# Properties predicted by machine learning for real and hypothetical materials (not simulated directly)

Li2Al18Si4B6O45 [C2/c] by ML-r2SCAN shifted to the HSE06 gap → static index of refraction (electronic only) 1.7
GdMoO4 [C2/c] by ML-r2SCAN+U shifted to the HSE06 gap → static index of refraction (electronic only) 2.3
H3C3N4O4F5 [P-1] by ML-r2SCAN+rVV10 shifted to the HSE06 gap → static index of refraction (electronic only) 1.7
Ac25VO40 [C2] by ML-r2SCAN shifted to the HSE06 gap → static index of refraction (electronic only) 1.9
CsAs2Se3 [Pnma] by ML-r2SCAN shifted to the HSE06 gap → static index of refraction (electronic only) 2.8
NaInF6 [R-3] by ML-r2SCAN shifted to the HSE06 gap → static index of refraction (electronic only) 1.42
RbKMg2Sb2 [P4mm] by ML-r2SCAN+rVV10 shifted to the HSE06 gap → static index of refraction (electronic only) 2.7
TlCeHBr6 [Cc] by ML-r2SCAN+rVV10 shifted to the HSE06 gap → static index of refraction (electronic only) 2.1
SrCd2AsP [P3m1] by ML-r2SCAN+rVV10 shifted to the HSE06 gap → static index of refraction (electronic only) 3.2
Ni7Co2O10 [P1] by ML-r2SCAN shifted to the HSE06 gap → static index of refraction (electronic only) 2.3
Ag3Bi3SiTe8 [P-1] by ML-r2SCAN shifted to the HSE06 gap → static index of refraction (electronic only) 4.6
Cs5Ce4TlPb4 [R-3m] by ML-r2SCAN shifted to the HSE06 gap with spin–orbit coupling → static index of refraction (electronic only) 3.6
MgAl2Te2S2 [Cccm] by ML-r2SCAN+rVV10 shifted to the HSE06 gap → static index of refraction (electronic only) 2.4
Ba3MoFe2O9 [P63/mmc] by ML-r2SCAN+U shifted to the HSE06 gap → static index of refraction (electronic only) 2.2
BiCoTeO6 [P-31c] by ML-r2SCAN+U shifted to the HSE06 gap → static index of refraction (electronic only) 2.2
C22H32CaN12O10 [P-1] by ML-r2SCAN+rVV10 shifted to the HSE06 gap → static index of refraction (electronic only) 1.7
K7Na3Tl4Br14 [Pbam] by ML-r2SCAN+rVV10 shifted to the HSE06 gap → static index of refraction (electronic only) 1.8
C11H15NbO2 [P21] by ML-r2SCAN+rVV10 shifted to the HSE06 gap → static index of refraction (electronic only) 1.8
yttrium orthoferrite (YFeO3) [Pnma] by ML-r2SCAN+U shifted to the HSE06 gap → static index of refraction (electronic only) 2.2
FeTi(SO4)2 [C2/m] by ML-r2SCAN+U shifted to the HSE06 gap → static index of refraction (electronic only) 1.8
Rb2Pb3I8 [C2/m] by ML-r2SCAN+rVV10 shifted to the HSE06 gap → static index of refraction (electronic only) 2.1
Hg(XeF2)2(GeF6) [I4/mcm] by ML-r2SCAN+rVV10 shifted to the HSE06 gap → static index of refraction (electronic only) 1.6
La4Hf3O12 [P-1] by ML-r2SCAN shifted to the HSE06 gap → static index of refraction (electronic only) 2.0
LaMnPO6 [C2] by ML-r2SCAN+U shifted to the HSE06 gap → static index of refraction (electronic only) 2.0